Machine-learning estimates, not calculations

formula & case & theory & remark & result \\
\hline
bixbyite In$_{2}$O$_{3}$ & hafnium replacing indium next to a missing oxygen atom & ML-estimated HSE06 & shallow levels aren't counted & (3+/1+) thermodynamic transition level above the valence band edge 2.38 eV \\
ZnSe & chlorine replacing selenium next to yttrium replacing zinc & ML-predicted HSE06 & shallow levels aren't counted & (2+/0) thermodynamic transition level above the valence band edge 2.19 eV \\